Crystal, Method, Remark, Electron barrier [eV]
TaRu on an InAs(001) substrate, ML-r2SCAN with HSE06 band edges, this method failed a lab check, -0.35
Ti5Sn3 on diamond(110), ML-r2SCAN with HSE06 band edges, this method failed a lab check, 4.29